Compound & Space group & Case & Theory & Remark & Result \\
\hline
CsNpO$_{3}$ & Pm$\bar{3}$m & - & ML-r2SCAN+rVV10 & - & estimated band-gap energy 0.63 eV \\
Ho(OH)3 & P63/m & H vacancy, in the growth that favours it most & ML-r2SCAN with HSE06 band edges & further charges may be stable & defect formation energy E^f for a mid-gap Fermi level 0.44 eV \\
Ni$_{3}$Sn$_{5}$ & P$\bar{4}$n2 & - & ML-r²SCAN & - & ΔH$_{f}$ -0.08 eV atom⁻¹ \\
HfW$_{2}$ contact to Si(111) & - & - & ML-r2SCAN with HSE06 band edges & this method failed a lab check & n-SBH 0.34 eV \\
Rb2MnTe2 & Ibam & - & ML-r2SCAN+rVV10 & - & ΔH$_{f}$ -1.07 eV atom⁻¹ \\
amorphous Zn$_{32.1}$Te$_{5.8}$Ga$_{3.6}$Si$_{3.1}$O$_{55.4}$ & - & - & ML-r2SCAN+rVV10 & a learned potential made the glass & formation energy per atom (E$_{form}$) -1.74 eV atom⁻¹ \\
PdSn contact to β-Ga$_{2}$O$_{3}$(100) & - & - & ML-r2SCAN with HSE06 band edges & this method failed a lab check & n-SBH 0.57 eV \\
Er$_{6}$Ni$_{2}$Sn(100) slab & Immm & - & ML-GGA-PBEsol & - & surface energy σ 1.22 J m⁻² \\
orthorhombic Nb$_{3}$B$_{4}$(101)/fcc Na(111) stack, fit 2 & - & - & ML-r2SCAN+rVV10 & this method failed a lab check & work of separation W$_{sep}$ 1.51 J m⁻² \\
Ga$_{14}$P$_{8}$Te$_{9}$(100) slab & P2$_{1}$ & - & ML-r²SCAN & - & surface energy σ 0.48 J m⁻² \\
Cu$_{2}$Zr$_{2}$GeO$_{8}$ & C2/m & - & ML-r2SCAN+U & without LO-TO splitting & top zone-centre optical mode 752 1/cm \\
monolayer PtSe2 on CuZn(110) & - & - & ML-r2SCAN+rVV10 & - & unrelaxed work of separation W$_{sep}$ 0.92 J m⁻² \\